Predictions of a model fitted to DFT (not simulated directly).

amorphous Fe58Cu18Ta12Co12
functional: ML-DFT (r2SCAN)
remark: a learned potential made the glass
volumetric mass density: 9.64 g/cm3

ordered Hf0.75Ti0.25S2 [R-3m]
functional: ML-r2SCAN+rVV10
remark: without LO-TO splitting
highest optical phonon frequency at Γ: 341 cm⁻¹

Hg2Ta2O7 (mercury tantalum oxide) [Fd-3m]
functional: ML-DFT (r2SCAN)
static εr: 132

Pd(111)/single-layer BiOBr junction
functional: ML-r2SCAN+rVV10
work of separation without relaxation: 0.65 J m⁻²